Estimates, from a fitted model

Columns: ML-estimated Young's modulus [GPa]; ML-estimated volume modulus [gigapascals]
Mn0.8Sr0.2 = 81, 54
Si0.046Ge0.945Sn0.0067In0.0022 = 110, 73
Os$_2$B = 435, 408
Y3Ag7Se8 = 56, 54
trigonal Sr$_2$Ni$_2$O$_2$SSe [P3m1] = 76, 60
CaSm$_2$Al$_2$O$_7$ = 260, 173
Nb$_2$Ge$_{0.42}$As$_{0.58}$C = 293, 209
Yb$_{1.06}$Sc$_{0.94}$Si$_2$O$_7$ = 199, 157
Ba$_{2.85}$Sr$_{0.15}$Mo$_2$O$_9$ = 71, 65
Nd$_2$Si$_{2.5}$In$_{0.22}$N$_{3.78}$O$_{3.5}$ = 166, 135
Fe2Ge2O7 = 149, 122
Mn$_3$Pd$_8$ = 160, 154
Er0.6337Sc0.0334Yb0.667Lu0.667Si2O7 = 193, 154
Mn4Pt9 = 237, 212
Ho2HfTiO7 = 249, 181
Hf$_{0.09}$Ti$_{0.91}$ = 119, 103
IrSbTe$_2$O$_8$ = 109, 74
Ta$_{0.86}$Fe$_{0.14}$ = 220, 215
In$_5$Ag$_6$ = 56, 68
Ta$_{0.38}$Ti$_{0.54}$V$_{0.08}$Si$_{0.08}$C$_{0.92}$ = 442, 252
Ta$_{0.37}$Cr$_{0.63}$N = 422, 297
Dy$_3$Nb$_{0.3}$Ta$_{0.7}$O$_7$ = 204, 147
Sr$_{0.85}$Ba$_{0.15}$ = 13.7, 11.4
MgSiW3O12 = 116, 94